Surrogate-model predictions

- I41/amd WB(001) on P4/nmm PaAs2(001): ML-r²SCAN+rVV10 work of separation per unit area 2.2 J m⁻²
- TaN(10-10) (P-6m2)/TaSe3(001): ML-r²SCAN+rVV10 work of separation per unit area 0.4 J m⁻²
- Ga(010)/YSi(111) interface: ML-r²SCAN+rVV10 (remark: this method has passed no lab check, and failed one on pairs that react) interface separation energy 1.8 J m⁻²
- LaTaO4(100)/Ag2SO4(011): ML-r²SCAN+rVV10 work of separation per unit area 1.2 J m⁻²
- V6C5(0001)/NiSi2(111): ML-r²SCAN+rVV10 work of separation per unit area 3.3 J m⁻²
- ZnSe(111)B/Pr2O2S(0001): ML-r²SCAN+rVV10 work of separation per unit area 0.9 J m⁻²
- Ag(111)/LaMg(110): ML-r²SCAN+rVV10 work of separation per unit area 2 J m⁻²
- Cu2SiSe3(010)/La2Zr2O7(110): ML-r²SCAN+rVV10 work of separation per unit area 0.9 J m⁻²